Values estimated by a neural network for real and hypothetical materials (not calculations)

ML-r²SCAN run on LiTlF₄ (space group I4₁/a, no. 88) finished: mean electron effective mass = 0.6 m_e